Approximate values from a learned model for materials that may not exist (not first-principles results)

Calculations on ScInRu2 (space group P4/mmm) with ML-DFT (r2SCAN) yield an elastic stiffness constant C13 of 126 GPa.